ML-DFT (r2SCAN) predicts that Mn4Al3 in #8 has a resistivity ρ at 300 K of 77 μΩ cm. ML-DFT (PBEsol) gives SrPb3 in Pm-3m a resistivity ρ at 300 K of 33 μΩ cm. ML-DFT (r2SCAN) predicts that Ti2Mn2NiC2 in I4/mmm has a resistivity ρ at 300 K of 41 μΩ cm. ML-DFT (r2SCAN) predicts that Zr2MgW2 in #194 has a resistivity ρ at 300 K of 43 μΩ cm. ML-DFT (r2SCAN) predicts that VAu2 in #71 has a resistivity ρ at 300 K of 33 μΩ cm. ML-PBEsol with spin–orbit coupling predicts that Sc2WTe5 in #12 has a resistivity ρ at 300 K of 121 μΩ cm. ML-DFT (r2SCAN) predicts that ScGaZn2 in #146 has a resistivity ρ at 300 K of 29 μΩ cm. ML-DFT (PBEsol) gives Hf5Ge4 in #62 a resistivity ρ at 300 K of 86 μΩ cm. ML-DFT (r2SCAN) gives La3HgO2 in #71 a resistivity ρ at 300 K of 58 μΩ cm. ML-DFT (r2SCAN) predicts that LaAgPd in #53 has a resistivity ρ at 300 K of 34 μΩ cm. ML-DFT (PBEsol) predicts that Sc4HfN5 in #87 has a resistivity ρ at 300 K of 11 μΩ cm. ML-DFT (r2SCAN) gives Tb4PTe3 in #65 a resistivity ρ at 300 K of 42 μΩ cm. ML-PBEsol with spin–orbit coupling gives Pd2HfSn in #225 a resistivity ρ at 300 K of 57 μΩ cm. ML-DFT (r2SCAN) gives CaPtAu2 in #63 a resistivity ρ at 300 K of 13 μΩ cm. ML-PBEsol with spin–orbit coupling predicts that InSb2Se2 in #160 has a resistivity ρ at 300 K of 86 μΩ cm. ML-DFT (r2SCAN) gives DyMg2Sn3 in #123 a resistivity ρ at 300 K of 19 μΩ cm. ML-PBEsol with spin–orbit coupling gives BaCuSn2 in #63 a resistivity ρ at 300 K of 32 μΩ cm. ML-DFT (r2SCAN) gives Sc2Mg2Ti in #139 a resistivity ρ at 300 K of 47 μΩ cm. ML-DFT (PBEsol) gives Sc4GaTe in #62 a resistivity ρ at 300 K of 135 μΩ cm. ML-DFT (r2SCAN) gives Zr8Sc3C2O6 in #8 a resistivity ρ at 300 K of 79 μΩ cm. ML-DFT (r2SCAN) predicts that Ho3Ga3Ge4Ir3W6 in #194 has a resistivity ρ at 300 K of 118 μΩ cm. ML-DFT (r2SCAN) predicts that YSc2Cd3Pd3 in #160 has a resistivity ρ at 300 K of 38 μΩ cm. ML-DFT (r2SCAN) predicts that LaZn2Cu4RhAu in #187 has a resistivity ρ at 300 K of 19 μΩ cm. ML-DFT (PBEsol) gives Mg2Ni3Si5 in #72 a resistivity ρ at 300 K of 24 μΩ cm. ML-DFT (r2SCAN) gives Ir3Al2Si2 in #71 a resistivity ρ at 300 K of 18 μΩ cm. ML-DFT (PBEsol) predicts that CoZn4 in #123 has a resistivity ρ at 300 K of 10 μΩ cm. ML-DFT (r2SCAN) predicts that AgNaTaWO6 in #160 has a resistivity ρ at 300 K of 26 μΩ cm. ML-DFT (r2SCAN) predicts that Ti8ON7 in Fm-3m has a resistivity ρ at 300 K of 32 μΩ cm. ML-DFT (PBEsol) gives Ta2Co22B20Mo in #71 a resistivity ρ at 300 K of 42 μΩ cm. ML-DFT (r2SCAN) gives Mg2TiRh4Ga in #123 a resistivity ρ at 300 K of 6 μΩ cm. ML-DFT (r2SCAN) predicts that V2Ga in I4/mcm has a resistivity ρ at 300 K of 58 μΩ cm. ML-DFT (r2SCAN) predicts that RbCa2 in #164 has a resistivity ρ at 300 K of 24 μΩ cm.